Estimated by a model fitted to DFT

| crystal | functional | remark | ideal work of separation [J m⁻²] |
|---|---|---|---|
| Be (0001)/NaF (110) (rock salt type) interface | estimated r2SCAN+rVV10 | this method failed a lab check: a work of adhesion's change between two substrates | 0.54 |
| cubic PbTe (100) on orthorhombic Ca2Si (100) | estimated r2SCAN+rVV10 | - | 0.89 |
| tetragonal FePt (001) on cubic RbGeI3 (100) | estimated r2SCAN+rVV10 | this method failed a lab check: work of separation | 1.28 |
| Pnma PtGe(001) on Pm-3m ScRh3(100) | estimated r2SCAN+rVV10 | - | 3.85 |
| P21/m TaSe3(10-2) on Pm-3m YAg(110) | estimated r2SCAN+rVV10 | - | 1.96 |
| cubic SrMnO3 (100) on hexagonal ZnO (11-20) | estimated r2SCAN+rVV10 | - | 2.66 |
| fluorite CaF2 (110) on cubic PbSe (110) | estimated r2SCAN+rVV10 | - | 0.4 |
| rhombohedral RbSmS2 (11-20) on rhombohedral BaTiF6 (01-12) | estimated r2SCAN+rVV10 | - | 0.61 |